{"formula": "strontium magnesium telluride (SrMgTe2)", "sg": "No. 166", "xc": "ML-r²SCAN+rVV10 shifted to the HSE06 gap", "long-wavelength index of refraction": 2.55}
{"formula": "Cs2MgZn2Se4", "sg": "C2/m", "xc": "ML-r²SCAN+rVV10 shifted to the HSE06 gap", "long-wavelength index of refraction": 2.25}